Estimated by a model fitted to DFT

Within ML-estimated r2SCAN+rVV10, Fd-3m LuIr2(111) on Fm-3m AgCl(100) (remark: this method failed a lab check: work of separation) is found to have a work of separation of 2.41 J/m².